Estimates, from a fitted model

For each compound: ML-estimated θ_D [kelvins]; ML-estimated bulk modulus [GPa]; ML-estimated linear thermal expansion coefficient [ppm/°C]
BaZrAg3 is 175 55 16
Rb2NiO4 is 226 33.4 26
TbB2Os is 430 216 7.5
La3Sb4Ge3 is 257 68 14
NaFe0.17Cu0.83As is 247 44.1 26
WB4.15Si0.05 is 780 277 4.9
Na3Tl2 is 152 19.9 41
ZrNi2In0.92Al0.08 is 326 140 13
BMnV4O8 is 550 174 8
Yb12AlSi2 (Pnma) is 162 32.7 20
CoYb2Te is 186 53 16
Mo4SeZr20 is 245 106 8
SrAg2SnSe4 is 164 36.7 15
CaPt2Ge2 is 195 120 13
Nb0.84Ta0.16 is 259 170 7.3
BLi7CN (P21/c) is 641 43.6 23
NiBi0.7As0.3Se3 is 196 44.1 13
ZrPS is 438 122 10
Sr3Cr2Si3O12 is 607 146 8
Pb1.94Bi0.06Pd is 153 73 19
Re7Pd3 (P63/mmc) is 418 314 6.7
LaNi2Ti2 is 235 86 11
K2Zr2Sb2O is 198 47.2 20
YbSi6 is 441 100 7.9
EuGa4Co is 286 77 16
Li0.88Sb3O0.42N3.58 is 293 56 14
KBi is 127 16.6 34
S3Si2 (Ibam) is 245 17.0 15
LaTi4Cu3O12 is 602 203 9
Rb3In is 79.1 4.95 51
Sn0.53Pb0.47Bi4Te7 is 153 36.1 16
ZrGa2Rh3 is 371 195 10